crystal; symmetry; case; method; remark; result
Sc₆WO₁₂; R-3, No. 148; W-on-Sc antisite defect (W_Sc); ML-HSE06 hybrid DFT; further charges may be stable; transition level ε(+/0) measured from the VBM 3.8 eV
amorphous SiO₂/HfO₂ stack with an oxide layer whose cations are 50% calcium and 50% titanium; -; -; ML-r2SCAN meta-GGA; "a learned potential made the glass; this method failed a lab check; the HfO2 is largely crystalline"; ΔVT -0.44 V
Mg(N₃)₂·6H₂O; Fmmm, No. 69; -; ML-r2SCAN+rVV10; -; average electron effective mass 2.7 m0
Ni4As2O9; Pbcn; (100) surface, from the bulk band edges; ML-r2SCAN+U; -; ionization potential (IP) 6.7 eV
Mn₈Al₃InPd₁₂; P2/m, No. 10; -; ML-r2SCAN meta-GGA; -; formation energy from the elements -0.6 eV atom⁻¹
β-Al1.5Ga0.5O3/β-Ga2O3 on β-Ga2O3(−201); -; -; an ML model of a dielectric-dependent hybrid+SOC; this method failed a lab check; conduction band offset (β-Ga₂O₃ relative to β-Al₁.₅Ga₀.₅O₃) -1.2 eV
MgCdSi2P4; I-4; neutral P vacancy, P-rich; ML-r2SCAN meta-GGA; -; E_form 3.1 eV
NaCaBiWO6; F-43m; (210) surface; ML-r2SCAN meta-GGA; -; ionization potential (IP) 5.6 eV
crystalline ZrWC₂ in contact with amorphous Al₂O₃, with 4.5 interfacial O atoms per nm²; -; -; ML-r2SCAN meta-GGA; a learned potential made the glass; unrelaxed work of separation 2.4 J/m^2
bilayer Ca2CuO2I2; -; -; ML-r2SCAN+rVV10; this method failed a lab check; work of adhesion 0.25 J/m^2
film of Y₂Au on 4H-SiC(0001); -; -; ML-r2SCAN meta-GGA; -; interfacial energy γ 1.3 J/m^2
delafossite PtCoO₂(01-12)/rhombohedral InSe(0001) interface; -; -; ML-r2SCAN+rVV10 with HSE06 band edges; this method failed a lab check; φBn 0.1 eV
Ga2GeO; I-42d; -; ML-HSE06 hybrid DFT; -; predicted band-gap energy 0.0 eV
wurtzite-stannite Cu₂CdSiSe₄(010) on cubic Li₂S(111); -; -; ML-r2SCAN+rVV10 with HSE06 band edges; -; valence band offset (Cu₂CdSiSe₄ relative to Li₂S) 0.3 eV
amorphous Y45Si38Zr10La7 oxide; -; -; ML-r2SCAN+rVV10; a learned potential made the glass; density ρ 4.4 g/cc
MoS₂ monolayer supported on W(110); -; -; ML-r2SCAN+rVV10 with HSE06 band edges; this method failed a lab check; φBn 0.8 eV